crystal	space group	case	method	remark	result
Zn$_{0.5625}$Cd$_{0.4375}$S$_{0.125}$Se$_{0.875}$/AlSb$_{0.25}$As$_{0.75}$ heterojunction, (001) orientation, at the in-plane lattice constant of CdSe	-	-	ML-HSE06+SOC	this method failed a lab check	hole barrier from Zn$_{0.5625}$Cd$_{0.4375}$S$_{0.125}$Se$_{0.875}$ into AlAs$_{0.75}$Sb$_{0.25}$ -0.75 eV
C14F28N4O18Te2Sn2	P-1	-	ML-HSE06	-	estimated E$_{gap}$ 4.41 eV
Bi$_{2}$In$_{4}$Be$_{4}$Mg$_{2}$S$_{15}$	#164	neutral S vacancy, S-rich growth conditions	ML-r²SCAN+rVV10	-	defect formation enthalpy ΔH$_{f}$ 1.60 eV
Ce3Re3N	Fd-3m	(331) surface	ML-r2SCAN	-	E$_{surf}$ 1.57 J/m²
Zn$_{3}$MgTe$_{4}$	#215	-	ML-r2SCAN	-	high-frequency dielectric constant 6.98
In$_{4}$ZnCdO$_{8}$	#160	In_Zn–Zn_In double antisite, charge: 0	ML-r²SCAN+rVV10	-	swap energy ΔE$_{swap}$ for two nearby atoms -0.18 eV
Ga$_{3}$Ti$_{3}$Sb$_{2}$N	#156	-	ML-r2SCAN	-	room-temperature resistivity 71 micro-ohm cm
VTaY$_{3}$PO$_{8}$	#14	native Y interstitial, at the chemical potential limit most favorable to the defect	ML-r²SCAN with HSE06 band edges	further charges may be stable	energy of defect formation with the Fermi level at the gap centre 5.51 eV
SnAgPd$_{2}$	#225	-	ML-r2SCAN	-	free-carrier plasma frequency 7.58 eV
amorphous As$_{0.33}$Sb$_{0.1}$Se$_{0.57}$	-	-	ML-r²SCAN+D3	a learned potential made the glass	energy of formation per atom -0.05 eV per atom
β-Ga$_{0.75}$Al$_{1.25}$O$_{3}$/β-Ga$_{2}$O$_{3}$ heterojunction, ($\bar{2}$01) orientation, at the in-plane lattice constant of β-Al$_{1.5}$Ga$_{0.5}$O$_{3}$	-	-	an ML model of a dielectric-dependent hybrid+SOC	this method failed a lab check	electron barrier from β-Al$_{1.25}$Ga$_{0.75}$O$_{3}$ into β-Ga$_{2}$O$_{3}$ -1.15 eV
Cs2Zn2In4Sn2P11	P213	-	ML-r²SCAN+rVV10	-	elastic shear modulus 26.0 GPa
film of orthorhombic perovskite BaTiO$_{3}$(010) on Y$_{2}$O$_{3}$(110)	-	-	ML-r²SCAN+rVV10	this method failed a lab check	W$_{sep}$ 1.50 J/m²
GeIrPt$_{2}$Si	#99	-	ML-r2SCAN	-	room-temperature resistivity 10.5 micro-ohm cm
TiCu2Au3	P4/mmm	(100) surface	ML-r2SCAN	-	vacuum work function 4.54 eV
Th$_{3}$Cu$_{2}$O$_{7}$	#173	neutral O vacancy, O-rich growth conditions	ML-r2SCAN	-	defect formation enthalpy ΔH$_{f}$ 5.12 eV
Mo (molybdenum)	#223	barium dissolved at low concentration	ML-r2SCAN	-	solution enthalpy referenced to the pure solute element 6.35 eV
P4/mcc TaTe4(100) on Pm-3m Ca3BiN(110)	-	-	ML-r²SCAN+rVV10 with HSE06 band edges	this method failed a lab check	electron Schottky barrier 1.02 eV
AlGa$_{7}$O$_{12}$	#2	substitutional Zn on the Ga site, at the chemical potential limit most favorable to the defect	ML-r²SCAN with HSE06 band edges	further charges may be stable	energy of defect formation with the Fermi level at the gap centre 1.22 eV
amorphous silicon barium aluminum calcium oxynitride (Ba/(Si+Ba+Al+Ca) = 0.35, Al/(Si+Ba+Al+Ca) = 0.13, Ca/(Si+Ba+Al+Ca) = 0.08, N/(N+O) = 0.18)	-	-	ML-r²SCAN+rVV10	a learned potential made the glass	Young modulus 67 GPa
amorphous gallium titanium aluminum oxynitride (Ti/(Ga+Ti+Al) = 0.13, Al/(Ga+Ti+Al) = 0.09, N/(N+O) = 0.4)	-	-	an ML model of a learned potential	-	specific mass 4.36 g/cm^3
AuGeN	Pca21	neutral N vacancy, N-rich	ML-r2SCAN	-	defect formation enthalpy ΔH$_{f}$ 1.87 eV
SnIn$_{3}$Ni$_{4}$Ti$_{4}$Li$_{3}$	#160	-	ML-r²SCAN+rVV10	-	heat of formation -0.40 eV per atom
GaCdSbS	#160	Sb-on-S antisite defect	ML-r²SCAN+rVV10 with HSE06 band edges	further charges may be stable	ε(0/-) − E$_{v}$ 0.01 eV
ScCo3S6	P42/mnm	-	ML-r2SCAN	-	compression modulus 114 GPa
P63/m LaBr3(10-10) on P63/mmc MoTe2(0001)	-	-	ML-r²SCAN+rVV10 with HSE06 band edges	-	hole barrier from LaBr$_{3}$ into MoTe$_{2}$ -2.64 eV
In$_{7}$Be$_{3}$B$_{21}$Sb$_{28}$P$_{2}$ (100)	#215	-	ML-r²SCAN+rVV10	-	E$_{surf}$ 1.06 J/m²
ZnMgGeO$_{4}$	#74	-	ML-HSE06	-	estimated E$_{gap}$ 4.24 eV
Zn$_{5}$Ru	#129	-	ML-vdW-DF-cx	-	heat of formation -0.11 eV per atom
amorphous As54Ta34Y12 oxynitride with 23% N	-	-	ML-r2SCAN	a learned potential made the glass	energy of formation per atom -2.10 eV per atom
RuAl$_{2}$Ti$_{3}$O$_{8}$	#82	-	ML-r²SCANh	-	estimated E$_{gap}$ 1.23 eV
HfSe	#148	-	ML-HSE06	-	estimated E$_{gap}$ 0.00 eV